Surrogate-model predictions

We ran ML-estimated r2SCAN+rVV10 on a film of hexagonal WB2(0001) on tetragonal CrO2(101) and found that its interfacial work of separation is 4.2 J/m^2.

We ran ML-estimated r2SCAN+rVV10 on a film of rhombohedral KPrS2(10-14) on cubic RbAu(110) and found that its interfacial work of separation is 0.47 J/m^2.

When I41/amd TaBO4(110) on C2/m Al2O3(100) is calculated with ML-estimated r2SCAN+rVV10, the interfacial work of separation is 0.9 J/m^2.

We ran ML-estimated r2SCAN+rVV10 on P63/mmc Co(0001) on P63/mcm Ti5Si3(10-11) and found that its interfacial work of separation is 4.11 J/m^2.

We ran ML-estimated r2SCAN+rVV10 on I41/a BaWO4(101) on Cmcm NaAlF4(010) and found that its interfacial work of separation is 0.56 J/m^2.

We ran ML-estimated r2SCAN+rVV10 on a film of hexagonal WC(11-20) on hexagonal NbN(10-10) and found that its interfacial work of separation is 3.32 J/m^2.

We ran ML-estimated r2SCAN+rVV10 on a film of tetragonal Ta5Si3(110) on cubic TbNiSb(110) (remark: this method failed a lab check: work of separation) and found that its interfacial work of separation is 3.04 J/m^2.

We ran ML-estimated r2SCAN+rVV10 on a film of tetragonal FePd(001) on rhombohedral NaRhO2(0001) (remark: this method failed a lab check: work of separation) and found that its interfacial work of separation is 1.02 J/m^2.

We ran ML-estimated r2SCAN+rVV10 on a film of cubic GeTe(100) on cubic MgS(100) and found that its interfacial work of separation is 0.29 J/m^2.

When a film of TiO2(100) [P42/mnm] on rhombohedral RbNdSe2(10-14) is calculated with ML-estimated r2SCAN+rVV10, the interfacial work of separation is 0.69 J/m^2.

When a film of zircon-type TbVO4(100) on trigonal Tm2O2S(0001) is calculated with ML-estimated r2SCAN+rVV10, the interfacial work of separation is 1.16 J/m^2.

When a film of cubic GaSb(110) on cubic SrZrO3(110) is calculated with ML-estimated r2SCAN+rVV10, the interfacial work of separation is 1.27 J/m^2.

When P-6m2 WC(11-20) on C2/m NbTe2(20-1) is calculated with ML-estimated r2SCAN+rVV10, the interfacial work of separation is 1.42 J/m^2.

When Fm-3m Ac(110) on Pnma PtGe(101) is calculated with ML-estimated r2SCAN+rVV10, the interfacial work of separation is 2.68 J/m^2.

When a film of cubic ScPd3(100) on tetragonal InGaSb2(001) [zincblende (100)] is calculated with ML-estimated r2SCAN+rVV10 (remark: this method failed a lab check: work of separation), the interfacial work of separation is 2.31 J/m^2.

We ran ML-estimated r2SCAN+rVV10 on a film of TaN(10-10) [P-6m2] on cubic InP(111)A (remark: this method failed a lab check: work of separation) and found that its interfacial work of separation is 0.55 J/m^2.

We ran ML-estimated r2SCAN+rVV10 on a film of tetragonal TaAs(103) on tetragonal TeO2(110) (remark: this method failed a lab check: work of separation) and found that its interfacial work of separation is 0.99 J/m^2.

When the Sr-terminated SrVO3(001) (cubic perovskite structure)/Ir(001) interface is calculated with ML-estimated r2SCAN+rVV10 (remark: this method has passed no lab check, and failed one on pairs that react), the interfacial work of separation is 1.6 J/m^2.

We ran ML-estimated r2SCAN+rVV10 on a film of rhombohedral Ca2Pt3O8(0001) on orthorhombic MgB7(001) and found that its interfacial work of separation is 1.71 J/m^2.

When a film of β-Ta2N(0001) on CsCl-type HoHg(110) is calculated with ML-estimated r2SCAN+rVV10, the interfacial work of separation is 3.39 J/m^2.

We ran ML-estimated r2SCAN+rVV10 on a film of orthorhombic CaAg(001) on orthorhombic YSi(001) and found that its interfacial work of separation is 1.41 J/m^2.

When Fd-3m YIr2(110) on P63/mmc Tl(0001) is calculated with ML-estimated r2SCAN+rVV10, the interfacial work of separation is 2.28 J/m^2.

When a film of tetragonal Ta5Si3(110) on hexagonal NiAs(10-10) is calculated with ML-estimated r2SCAN+rVV10, the interfacial work of separation is 3.53 J/m^2.

We ran ML-estimated r2SCAN+rVV10 on Pbcn W2C(010) on P42/mnm TiO2(110) (remark: this method failed a lab check: work of separation) and found that its interfacial work of separation is 2.23 J/m^2.